formula & space group & system & functional & E_vac − E_VBM [eV] \\
\hline
ordered Cd₀.₅Zn₀.₅O & P2₁ & (0 1 0) slab & ML-r2SCAN & 5.63 \\
ScTl₆Si₃F₂₀ & R3̄m & (011̄8) slab & ML-r2SCAN+rVV10 & 6.79 \\
Na₄TiSSe₃ & Pc & (0 1 0) slab & ML-r2SCAN+rVV10 & 4.73 \\
Ni₂Ba₃O₅ & Immm & (0 1 0) slab & ML-r2SCAN & 2.45 \\
Cs₂HfSe₂TeO₁₂ & C2/m & (0 0 1) slab & ML-r2SCAN & 5.52 \\
SrMo4Ir2Se8 & P-1 & (100) surface & ML-r2SCAN & 4.33 \\
PtH₂Cl₆ & C2/c & (2 4 1̄) slab & ML-r2SCAN+rVV10 & 7.53 \\
Sr₂(CN₂)F₂ & P3̄m1 & (011̄1) slab & ML-r2SCAN+rVV10 & 4.79 \\
Cu₃VS₄ & P4̄3m & (1 0 0) slab & ML-r2SCAN & 4.47 \\
MgGa₂SiAs₄ & Pmn2₁ & (1 1 0) slab & ML-r2SCAN+rVV10 & 5.24 \\
Ba₃ScRhO₆ & R3̄c & (101̄4) slab & ML-r2SCAN & 2.95 \\
Hf₂TiSnO₈ & P2 & (0 1 1) slab & ML-r2SCAN+rVV10 & 7.12 \\
antimony triazide & P1̄ & (0 1 0) slab & ML-r2SCAN & 7.24 \\
InSiSe₃ & R3̄ & (0001) slab & ML-r2SCAN+rVV10 & 6.14 \\
iron oxyhydroxide & Pmn2₁ & (0 1 0) slab & ML-r2SCAN & 4.88 \\
Sr₂₄Hf₅MoO₃₆ & P3̄ & (112̄0) slab & ML-r2SCAN & 2.17 \\